* Y2In3Rh3 [P6/mmm]: ML-r2SCAN (remark: probably metallic, and in good metals electrons carry most of the heat) amorphous limit of the lattice thermal conductivity 0.644 W/m·K
* Ca5Ni12Ag12Ge4Au [P4/mmm]: ML-r2SCAN (remark: probably metallic, and in good metals electrons carry most of the heat) amorphous limit of the lattice thermal conductivity 0.725 W/m·K
* CaZnFe2 intermetallic [Fm-3m]: ML-r2SCAN (remark: probably metallic, and in good metals electrons carry most of the heat) amorphous limit of the lattice thermal conductivity 0.739 W/m·K
* Ce3Sb2Te [Immm]: ML-r2SCAN+rVV10 (remark: probably metallic, and in good metals electrons carry most of the heat) amorphous limit of the lattice thermal conductivity 0.448 W/m·K
* Sc2Pd4GaNi intermetallic [Amm2]: ML-r2SCAN (remark: probably metallic, and in good metals electrons carry most of the heat) amorphous limit of the lattice thermal conductivity 0.86 W/m·K
* Sr6ZnOs2O12 [C2/m]: ML-r2SCAN amorphous limit of the lattice thermal conductivity 1.14 W/m·K
* TlTbAs2Se6 [P21]: ML-r2SCAN+rVV10 amorphous limit of the lattice thermal conductivity 0.362 W/m·K
* TiCu2Pt intermetallic [P4/mmm]: ML-r2SCAN (remark: probably metallic, and in good metals electrons carry most of the heat) amorphous limit of the lattice thermal conductivity 0.95 W/m·K